Estimated by a model fitted to DFT

{"compound": "polar orthorhombic HfO2", "system": "Na_Hf substitutional defect paired with substitutional Sr on the Hf site at nearest-neighbour distance", "method": "surrogate HSE06", "remark": "shallow levels aren't counted", "-3/-5 transition level relative to the CBM (downward) [eV]": 3.86}
{"compound": "4H-SiC", "space_group": "P63mc, #186", "system": "complex formed by a vanadium interstitial and P incorporated on the Si sublattice", "method": "surrogate HSE06 hybrid DFT", "E_bind for (P_{Si}–vanadium_{i}) (q = +3) formed from P_{Si} (q = +1) + vanadium_{i} (q = +2) (energy released on pairing) [eV]": -0.86}